{"formula": "P4_2/mnm SnO2 (110) with a Fm-3m Pd (111) overlayer", "xc": "ML-r2SCAN+rVV10 with HSE06 band edges", "remark": "this method failed a lab check", "Schottky barrier to the conduction band [eV]": 0.16}
{"formula": "P63/mmc Ti3Al(0001) on R3m BaTiO3(11-20)", "xc": "ML-r2SCAN+rVV10 with HSE06 band edges", "remark": "this method failed a lab check", "Schottky barrier to the conduction band [eV]": 0.19}
{"formula": "R-3 CaSnF6 (01-12) with an I4/mcm CuAl2 (101) overlayer", "xc": "ML-r2SCAN+rVV10 with HSE06 band edges", "remark": "this method failed a lab check", "Schottky barrier to the conduction band [eV]": 0.82}
{"formula": "I4_1/amd GdVO4 (110) with a P6_3/mmc Zn (10-10) overlayer", "xc": "ML-r2SCAN+rVV10 with HSE06 band edges", "remark": "this method failed a lab check; 4f levels left out", "Schottky barrier to the conduction band [eV]": 0.34}